Rough figures, taken from calculations and perturbed at random

We ran approximate HSE06 on the 1NN complex of interstitial N with O on the C sublattice in 4H-SiC (remark: O_C–N_i(0) can rearrange into a lower defect; O_C–N_i can rearrange into a lower defect; N_i can rearrange into a lower defect) and found that its energy gain upon O_C(+1) + N_i(-1) → O_C–N_i(0) is 3.4 eV. We ran approximate HSE06 on Ca on Al's site next to La on Al's site in alpha-Al2O3 in R-3c and found that its fixed-charge binding energy (q = 0) is 0.98 eV. When Cl on O's site next to Si on Zr's site in baddeleyite (ZrO2) is calculated with approximate HSE06, the energy gain upon Cl_O(+1) + Si_Zr(0) → Cl_O–Si_Zr(+1) is 1.57 eV. When the nearest-neighbour pair of one F atom in place of a host O atom and S on the O sublattice in monoclinic HfO2 is calculated with approximate HSE06 (remark: a level of F_O–S_O may be missing), the equilibrium binding energy at the conduction band's bottom is 0.84 eV.